# Properties predicted by machine learning

triclinic Ba3CaCu12Sb4O20 (P1); ML-DFT (r2SCAN); elastic constant (C12): 53 GPa
OsSnHfO6 (P1); ML-r2SCAN+U and HSE06; elastic constant (C12): 173 GPa
cubic La16Tl4Sc4O (F-43m); ML-DFT (r2SCAN); elastic constant (C12): 26 GPa
La4CoS7 (C2); ML-DFT (r2SCAN); elastic constant (C12): 44 GPa
monoclinic MnGe5Se3S3 (P2/c); ML-r2SCAN+rVV10; elastic constant (C12): 25 GPa
Ca2Pd3ZnSi4 (P-4m2); ML-DFT (r2SCAN); elastic constant (C12): 58 GPa
orthorhombic Ra5Hg3Sb (Cmcm); ML-DFT (r2SCAN); elastic constant (C12): 16 GPa
tetragonal TiZn3Co6Ge2 (P4mm); ML-DFT (r2SCAN); elastic constant (C12): 87 GPa